ML estimates for possibly hypothetical materials (not calculations)

Crystal & Space group & Case & Functional & Remark & Result \\
\hline
Ga₈IrSr₂ & P4/mmm, #123 & - & ML-PBEsol + SOC & - & phonon-limited resistivity at 300 K 33 μΩ cm \\
amorphous Hf61W22Ge12Ti5 oxide & - & - & ML-r²SCAN with HSE06's shift & a learned potential made the glass; this method failed a lab check & estimated Tauc gap 4.2 eV \\
W(110) on Ta-ended TaB2(0001) (aluminium diboride structure) & - & - & ML-r²SCAN+rVV10 & this method failed a lab check & work of separation 6.2 J/m² \\
Ba₂Ir₃Mn₂ & I4/mmm, #139 & (001) face & ML-r2SCAN meta-GGA & - & surface energy 0.2 J/m2 \\
Zn₃SiHgPd₃F₁₈ & I4/mcm, #140 & interchange of one Zn atom and one Pd atom, charge: 0 & ML-r2SCAN meta-GGA & - & energy to exchange two nearby atoms 0.8 eV \\
CuZn(110) on AlF3(10−10) (rhombohedral trifluoride structure) & - & - & ML-r²SCAN+rVV10 & this method failed a lab check & work of separation 0.2 J/m² \\
V₂Zn₃Fe₃Co₃Si₂Ir & P-4m2, #115 & - & ML-r2SCAN meta-GGA & - & energy of formation -0.2 eV/atom \\
amorphous tungsten calcium oxynitride (Ca/(W+Ca) = 0.21, N/(N+O) = 0.49) & - & - & ML-r²SCAN with HSE06's shift & a learned potential made the glass; this method failed a lab check & estimated Tauc gap 3.1 eV \\
SnAl₄Se₇ & Pc, #7 & N on the Se site (NSe), in the growth environment that most promotes this defect & ML-r²SCAN+rVV10 with HSE06 band edges & further charges may be stable & formation energy with Fermi level in mid gap 1.2 eV \\
SrTa deposited on amorphous ZrO₂, with 2 O/nm² at the interface & - & - & ML-r2SCAN meta-GGA & a learned potential made the glass; this method failed a lab check & effective work function 3.5 eV \\
Mg₂PN₃ & Cmc2₁, #36 & Li on the Mg site (LiMg) & ML-r²SCAN with HSE06 band edges & further charges may be stable & transition level above valence band (0/-1) 0.7 eV \\
a-SiO₂/a-HfO₂ (oxide layer: 50% W + 50% Yb) & - & - & ML-r2SCAN meta-GGA & a learned potential made the glass; this method failed a lab check; the HfO2 is largely crystalline & threshold shift -0.10 V \\
LaAl0.75Sc0.25O3/Sr0.5Pb0.5HfO3 on LaAl0.5Ga0.5O3(001) & - & - & an ML model of a dielectric-dependent hybrid + SOC & this method failed a lab check & electron barrier from the first layer into the second -1.2 eV \\
LiNiHgTeO6 & P21/c & (111) surface & ML-r2SCAN meta-GGA & - & surface energy 0.8 J/m2 \\
amorphous Mg₀.₅₆Ti₀.₃₅Fe₀.₀₉ alloy & - & - & ML-r2SCAN meta-GGA & a learned potential made the glass; the modulus is about 15% above a fully relaxed glass's & Young's modulus 58 GPa \\
BiLa₂O₃ & P-3m1, #164 & neutral La vacancy defect (VLa), at the La-rich extreme & ML-r2SCAN meta-GGA & - & defect formation energy 5.5 eV \\